{"compound": "K3Ba3Na6H30Ir5", "space_group": "F-43m", "method": "ML-DFT-r2SCAN", "conduction-band effective mass [m_0]": 0.80}
{"compound": "ZnF₂(110)/NiAl(110) interface", "method": "ML-r²SCAN+rVV10 with HSE06 band edges", "n-type Schottky barrier [eV]": 1.21}
{"compound": "Hg₄TeSeCl₆", "space_group": "R3", "method": "ML-DFT-r2SCAN", "conduction-band effective mass [m_0]": 1.00}
{"compound": "tin diselenide", "space_group": "P3̄m1", "system": "V_Se migration, ion charge: -2, path: the easiest", "method": "ML-r²SCAN+rVV10 on a learned potential's paths", "migration barrier [eV]": 1.25}
{"compound": "silicon diselenide", "space_group": "Ibam", "system": "Br substitutional on Se, in the growth environment that most promotes this defect", "method": "ML-r²SCAN+rVV10 with HSE06 band edges", "remark": "further charges may be stable", "formation energy with the Fermi level at midgap [eV]": 1.45}
{"compound": "YZr3GaSe2O8", "space_group": "I41/acd", "system": "at 300 K", "method": "ML-DFT-r2SCAN", "isotopically pure κph [W/(m·K)]": 3.4}
{"compound": "(Al₂O₃)₀.₂₈₂(MgO)₀.₅₅₁(SiO₂)₀.₁₆₇ glass", "method": "ML-DFT-r2SCAN", "remark": "a learned potential made the glass", "formation energy per atom (ΔEf) [eV per atom]": -2.99}
{"compound": "LaOs", "space_group": "Pm-3m", "system": "(111) surface", "method": "ML-DFT-PBEsol", "surface formation energy [J/m2]": 0.82}
{"compound": "(Ga₂O₃)₀.₃₄₂(SnO₂)₀.₆₅₈ glass", "method": "ML-DFT-r2SCAN", "remark": "a learned potential made the glass", "εs": 13.3}
{"compound": "NbTaTiO₄N₂", "space_group": "P1̄", "system": "C substitutional on N", "method": "ML-r²SCAN with HSE06 band edges", "remark": "further charges may be stable", "(0/−) acceptor level above the valence band [eV]": 1.27}
{"compound": "amorphous Zr75Fe15Si10 oxide", "method": "ML-r²SCAN with HSE06's shift", "remark": "a learned potential made the glass; this method failed a lab check", "estimated optical band gap Eg from the Tauc plot [eV]": 4.63}
{"compound": "IrNiSr₂O₆", "space_group": "C2/m", "method": "ML-r²SCAN+U", "shear modulus [GPa]": 47.1}
{"compound": "ZrPd3 on ZnO(10-10)", "method": "ML-DFT-r2SCAN", "γ_int [J/m2]": 0.20}
{"compound": "NiB(010) on CdSiAs₂(110)", "method": "ML-r²SCAN+rVV10 with HSE06 band edges", "remark": "this method failed a lab check", "n-type Schottky barrier [eV]": 0.78}
{"compound": "double perovskite ScBa₂SbO₆", "method": "ML-DFT-r2SCAN", "conduction-band effective mass [m_0]": 0.59}
{"compound": "Cd₇HgTe₈", "space_group": "F4̄3m", "system": "In substitutional on Cd, in the growth environment that most promotes this defect", "method": "ML-r²SCAN+rVV10 with HSE06 band edges", "remark": "further charges may be stable", "formation energy with the Fermi level at midgap [eV]": 0.01}
{"compound": "GaBiCaO₅", "space_group": "C2/c", "method": "ML-DFT-r2SCAN", "hole mass [m_0]": 3.10}
{"compound": "LuKAs₂O₇", "space_group": "C2", "method": "ML-DFT-r2SCAN", "ΔHf [eV per atom]": -2.17}
{"compound": "junction between AlP and Al₀.₆₂₅Ga₀.₃₇₅As₀.₈₇₅P₀.₁₂₅, strained to GaAs₀.₁₂₅P₀.₈₇₅ (001)", "method": "ML-HSE06 with spin–orbit coupling", "remark": "this method failed a lab check", "ΔEc (Al₀.₆₂₅Ga₀.₃₇₅As₀.₈₇₅P₀.₁₂₅ relative to AlP) [eV]": 0.32}
{"compound": "Sc₄CaGeTe₈", "space_group": "Cc", "method": "ML-r²SCAN+rVV10", "remark": "without LO-TO splitting", "maximum zone-center phonon frequency (no LO-TO splitting) [cm^-1]": 253}
{"compound": "junction between In₀.₃₇₅Ga₀.₆₂₅As and In₀.₂₅Ga₀.₇₅As₀.₇₅P₀.₂₅, strained to In₀.₁₈₇₅Ga₀.₈₁₂₅As (110)", "method": "ML-HSE06 with spin–orbit coupling", "remark": "this method failed a lab check", "ΔEc (In₀.₂₅Ga₀.₇₅As₀.₇₅P₀.₂₅ relative to In₀.₃₇₅Ga₀.₆₂₅As) [eV]": 0.14}
{"compound": "non-crystalline Co₈₁Hf₉Nb₆Si₄", "method": "ML-DFT-r2SCAN", "remark": "a learned potential made the glass", "density (d) [g/cm^3]": 9.64}
{"compound": "Co₆Sc₂SbAs₃", "space_group": "P3m1", "method": "ML-r²SCAN, quasi-harmonic to first order", "direction-averaged linear expansion coefficient αL(300 K) computed with the r2SCAN functional [10⁻⁶/K]": 11.9}
{"compound": "K₂RbB₆O₁₀Br", "space_group": "Cm", "system": "(010) slab", "method": "ML-DFT-r2SCAN", "valence band maximum below the vacuum level [eV]": 5.94}
{"compound": "BiTlO₃", "space_group": "R3̄", "method": "ML-DFT-r2SCAN", "average linear thermal expansion coefficient at 300 K [10⁻⁶/K]": 8.5}
{"compound": "Ni₂CoSi₂Te₂", "space_group": "C2/m", "system": "(001) slab", "method": "ML-DFT-r2SCAN", "O adsorption energy (r2SCAN) [eV]": 1.92}
{"compound": "junction between AgTaO₃ and La₀.₅Bi₀.₅In₀.₅Lu₀.₅O₃, strained to SrSnO₃ (001)", "method": "an ML model of a dielectric-dependent hybrid with spin–orbit coupling", "remark": "this method failed a lab check", "ΔEc (La₀.₅Bi₀.₅In₀.₅Lu₀.₅O₃ relative to AgTaO₃) [eV]": 1.06}
{"compound": "Fm-3m Rh(111) on R-3m TlErS2(0001)", "method": "ML-r²SCAN+rVV10 with HSE06 band edges", "remark": "this method failed a lab check; 4f levels left out", "n-type Schottky barrier [eV]": 1.44}
{"compound": "YHf2GeSe2", "space_group": "P2", "system": "(10-1) surface", "method": "ML-RPBE", "energy of hydrogen adsorption with the revised Perdew–Burke–Ernzerhof (RPBE) functional [eV]": -0.07}
{"compound": "TaCs₃Po₂S₂", "space_group": "Fmm2", "method": "ML-DFT-HSE06", "estimated E_gap [eV]": 2.35}
{"compound": "GaN–amorphous Ta₀.₉La₀.₁O₁.₇₅N₀.₄₄ interface", "method": "ML-r²SCAN with hybrid band edges", "remark": "a learned potential made the glass; this method failed a lab check", "conduction-edge offset (Ta₀.₉La₀.₁O₁.₇₅N₀.₄₄ relative to GaN) [eV]": 0.88}
{"compound": "ZnTiHf₂N", "space_group": "P4/mmm", "system": "(001) slab", "method": "ML-DFT-r2SCAN", "work function φ [eV]": 3.66}